Machine-learning estimates, not calculations

With ML-predicted r2SCAN+rVV10, we obtain for Be(0001) on top of quartz-type GeO2(0001) (remark: this method failed a lab check: a work of adhesion's change between two substrates) a work of separation of 0.3 J/m². With ML-predicted r2SCAN+rVV10, we obtain for NiAs-type RhTe(10-10) on cubic Cu3Au(100) a work of separation of 1.8 J/m². Calculations on tetragonal ZrO2(001) on monoclinic SrSiO3(11-1) with ML-predicted r2SCAN+rVV10 yield a work of separation of 1 J/m². Calculations on trigonal SrZn2P2(0001) on rhombohedral RbHoS2(0001) with ML-predicted r2SCAN+rVV10 yield a work of separation of 0.24 J/m². With ML-predicted r2SCAN+rVV10, we obtain for P21/m Ta2Se3(10-1) on P4132 Nb3Al2C(110) a work of separation of 1.58 J/m². Calculations on La(111) on top of anatase-type TiO2(001) with ML-predicted r2SCAN+rVV10 (remark: this method failed a lab check: a work of adhesion's change between two substrates) yield a work of separation of 2.14 J/m². Calculations on Al3Sc(111) on SrMoO3(110) (cubic perovskite structure) with ML-predicted r2SCAN+rVV10 (remark: this method has passed no lab check, and failed one on pairs that react) yield a work of separation of 1.92 J/m². With ML-predicted r2SCAN+rVV10, we obtain for Pm-3m ScRh3(111) on Cmcm InVO4(010) (remark: this method failed a lab check: work of separation) a work of separation of 2.06 J/m². Calculations on rhombohedral Pd20Te7(01-12) on L12 HfIr3(100) with ML-predicted r2SCAN+rVV10 yield a work of separation of 3.96 J/m². Calculations on trigonal Ti2O(0001) on A15 Nb3Te(111) with ML-predicted r2SCAN+rVV10 yield a work of separation of 4.3 J/m². Calculations on bcc Ta(111) on hexagonal Ti(0001) with ML-predicted r2SCAN+rVV10 yield a work of separation of 4.88 J/m². With ML-predicted r2SCAN+rVV10, we obtain for hexagonal PtSb(10-11) on cubic ScPtSb(100) (remark: this method failed a lab check: work of separation) a work of separation of 2.33 J/m². Calculations on cubic ScSe(100) on cubic HfC(100) with ML-predicted r2SCAN+rVV10 yield a work of separation of 1.02 J/m². With ML-predicted r2SCAN+rVV10, we obtain for α-Pa(110) on orthorhombic YGe3(010) a work of separation of 3.53 J/m². With ML-predicted r2SCAN+rVV10, we obtain for Pb(111) on top of β-silicon nitride-type Si3N4(10−10) (remark: this method failed its lab check) a work of separation of 0.7 J/m². With ML-predicted r2SCAN+rVV10, we obtain for P42/mnm RuO2(110) on Pm-3m CsAu(110) (remark: this method failed a lab check: work of separation) a work of separation of 0.92 J/m². Calculations on tetragonal SrTiN2(001) on monoclinic HfSe3(001) with ML-predicted r2SCAN+rVV10 yield a work of separation of 0.81 J/m². With ML-predicted r2SCAN+rVV10, we obtain for α-V2C(010) on cubic V3Sb(110) a work of separation of 6.15 J/m². With ML-predicted r2SCAN+rVV10, we obtain for SnSe(100) (Pnma) on hexagonal BeO(0001)B a work of separation of 0.7 J/m². With ML-predicted r2SCAN+rVV10, we obtain for Pm-3m Cu3Au(100) on Pm-3m TiIr3(100) a work of separation of 5.23 J/m². With ML-predicted r2SCAN+rVV10, we obtain for P-6m2 TaN(11-20) on P-6m2 NbN(10-11) a work of separation of 4.06 J/m². With ML-predicted r2SCAN+rVV10, we obtain for hexagonal Hf5Si3(10-10) on half-Heusler HoNiSb(110) (remark: this method failed a lab check: work of separation) a work of separation of 2.83 J/m². With ML-predicted r2SCAN+rVV10, we obtain for pyrite-type PdAs2(110) on orthorhombic ThSe2(101) (remark: this method failed a lab check: work of separation) a work of separation of 0.72 J/m². Calculations on WC-type ZrTe(10-11) on tetragonal Sn(100) with ML-predicted r2SCAN+rVV10 yield a work of separation of 1.76 J/m². Calculations on P4/nmm ZrS(001) on Im-3m Cr(100) with ML-predicted r2SCAN+rVV10 yield a work of separation of 1.49 J/m². With ML-predicted r2SCAN+rVV10, we obtain for β-Mo2N(001) on orthorhombic V3B4(110) a work of separation of 4.54 J/m². With ML-predicted r2SCAN+rVV10, we obtain for Ce(001) on Sr2TiO4(001) (K2NiF4 structure) (remark: this method failed a lab check: a work of adhesion's change between two substrates) a work of separation of 1.48 J/m². Calculations on cubic CoAl(111) on tetragonal PbTiO3(100) with ML-predicted r2SCAN+rVV10 (remark: this method failed a lab check: work of separation) yield a work of separation of 2.21 J/m². Calculations on α-Ga(100) on bcc W(100) with ML-predicted r2SCAN+rVV10 yield a work of separation of 4.14 J/m². Calculations on Pb(001) on top of MoO2(100) with ML-predicted r2SCAN+rVV10 (remark: this method has passed no lab check, and failed one on pairs that react) yield a work of separation of 0.66 J/m². Calculations on cubic CoSi2(110) on cubic Rb2O(110) with ML-predicted r2SCAN+rVV10 (remark: this method failed a lab check: work of separation) yield a work of separation of 1.05 J/m². Calculations on rhombohedral Ge4As2Te7(0001) on hexagonal CdSe(10-10) with ML-predicted r2SCAN+rVV10 yield a work of separation of 0.37 J/m².